# ML estimates for real and hypothetical materials (not simulated directly)

| Formula | Theory | Remark | Static dielectric constant ε0 |
|---|---|---|---|
| amorphous Si59Hf30Ba11 oxynitride with 46% N | ML-DFT (r2SCAN) | a learned potential made the glass | 11.6 |
| amorphous Al65Hf27La8 oxide | ML-DFT (r2SCAN) | a learned potential made the glass | 12.9 |
| melt-quenched amorphous Te₂₂.₇Si₈.₇Ti₂O₆₆.₇ | ML-DFT (r2SCAN) | a learned potential made the glass | 15.6 |
| melt-quenched amorphous In₁₈Ga₁₄.₈Sc₇.₂O₆₀ | ML-DFT (r2SCAN) | a learned potential made the glass | 15.0 |
| melt-quenched amorphous Hf₂₂.₆Si₈.₄Sc₂.₇O₆₆.₂ | ML-DFT (r2SCAN) | a learned potential made the glass | 14.1 |
| amorphous Pt61Al30Ti9 oxide | ML-DFT (r2SCAN) | a learned potential made the glass | 12.5 |
| amorphous Ti42Si30P28 oxide | ML-DFT (r2SCAN) | a learned potential made the glass | 8.8 |
| melt-quenched amorphous Si₂₂K₁₀Ca₉.₅O₅₈.₅ | ML-DFT (r2SCAN) | a learned potential made the glass | 7.14 |
| melt-quenched amorphous Si₂₀.₂Ga₇.₄B₅Zr₂.₈O₆₄.₆ | ML-DFT (r2SCAN) | a learned potential made the glass | 5.38 |
| melt-quenched amorphous B₂₂La₁₈O₆₀ | ML-DFT (r2SCAN) | a learned potential made the glass | 14.0 |
| amorphous Hf75Al13Mg12 oxide | ML-DFT (r2SCAN) | a learned potential made the glass | 17.3 |
| amorphous La58Hf42 oxynitride with 28% N | ML-DFT (r2SCAN) | a learned potential made the glass | 24.6 |
| melt-quenched amorphous Si–Al–Ti–O–N (19.2 at.% Si, 9.4 at.% Al, 9 at.% Ti, 45.5 at.% O and 16.8 at.% N) | ML-DFT (r2SCAN) | a learned potential made the glass | 9.4 |
| melt-quenched amorphous Si–Mg–O–N (32.8 at.% Si, 12.1 at.% Mg, 9.4 at.% O and 45.7 at.% N) | ML-DFT (r2SCAN) | a learned potential made the glass | 9.3 |
| amorphous Mg88Lu12 oxide | ML-DFT (r2SCAN) | a learned potential made the glass | 10.9 |
| melt-quenched amorphous Al₁₇Sn₁₂.₇Zr₆.₅O₆₃.₈ | ML-DFT (r2SCAN) | a learned potential made the glass | 13.3 |
| melt-quenched amorphous BSe (atomic ratio B:Se = 41:59) | ML-DFT (r2SCAN) | a learned potential made the glass | 7.43 |
| amorphous Si61Ca39 oxynitride with 19% N | ML-DFT (r2SCAN) | a learned potential made the glass | 8.8 |
| melt-quenched amorphous ScCNH (atomic ratio Sc:C:N:H = 73:14:6:7, ρ = 2.523 g/cm³) | ML-DFT (r2SCAN) | a learned potential made the glass | 16.4 |
| melt-quenched amorphous Hf–Zr–O–N (24 at.% Hf, 14.1 at.% Zr, 33.4 at.% O and 28.5 at.% N) | ML-DFT (r2SCAN) | a learned potential made the glass | 26.6 |
| melt-quenched amorphous Hf–Si–Sc–O–N (21.1 at.% Hf, 9.3 at.% Si, 5.4 at.% Sc, 54.5 at.% O and 9.6 at.% N) | ML-DFT (r2SCAN) | a learned potential made the glass | 15.7 |
| melt-quenched amorphous WGeTeSe (atomic ratio W:Ge:Te:Se = 54:18:9:19) | ML-DFT (r2SCAN) | a learned potential made the glass | 17.7 |
| melt-quenched amorphous ZrAsSe (atomic ratio Zr:As:Se = 37:19:44) | ML-DFT (r2SCAN) | a learned potential made the glass | 21.2 |
| amorphous Zn59La41 oxynitride with 38% N | ML-DFT (r2SCAN) | a learned potential made the glass | 21.6 |
| melt-quenched amorphous B₁₈.₄Ti₁₀.₆Nb₆.₄O₆₄.₇ | ML-DFT (r2SCAN) | a learned potential made the glass | 11.8 |
| melt-quenched amorphous In₃₁.₂Ga₅.₆Al₃.₂O₆₀ | ML-DFT (r2SCAN) | a learned potential made the glass | 15.1 |
| melt-quenched amorphous InTe₆S₃ | ML-DFT (r2SCAN) | a learned potential made the glass | 29.1 |
| amorphous Zr58La26Si16 oxide | ML-DFT (r2SCAN) | a learned potential made the glass | 20.6 |
| melt-quenched amorphous Sc₂₄.₇Ta₈.₆Mg₄.₁O₆₂.₆ | ML-DFT (r2SCAN) | a learned potential made the glass | 20.2 |
| amorphous B56P24Al12Li8 oxide | ML-DFT (r2SCAN) | a learned potential made the glass | 4.28 |
| melt-quenched amorphous Zr₁₈.₇Si₁₄.₇O₆₆.₇ | ML-DFT (r2SCAN) | a learned potential made the glass | 12.2 |
| melt-quenched amorphous SbSeS (atomic ratio Sb:Se:S = 5:22:73) | ML-DFT (r2SCAN) | a learned potential made the glass | 6.12 |